Estimated by a model fitted to DFT

film of CuS2(100) [Pa-3] on ScAl3(100) [Pm-3m] / ML-estimated r²SCAN+rVV10 / W_sep 3.1 J/m²
film of Cs2O(10-14) [R-3m] on RbTmS2(10-11) [R-3m] / ML-estimated r²SCAN+rVV10 / W_sep 0.5 J/m²
film of Ta3B2(100) [P4/mbm] on AlSb(110) [F-43m] / ML-estimated r²SCAN+rVV10 (remark: this method failed a lab check: work of separation) / W_sep 2.7 J/m²
film of LiPd(10-10) [P-6m2] on MgBr2(0001) [P-3m1] / ML-estimated r²SCAN+rVV10 (remark: this method failed a lab check: work of separation) / W_sep 0.5 J/m²